Machine-learning estimates, not calculations

With ML-predicted HSE06 hybrid DFT, we obtain for Sb on Si's site next to Se on Si's site in diamond cubic Si [Fd-3m] a binding energy of the complex (energy released on pairing) for E_F at midgap of 0.32 eV.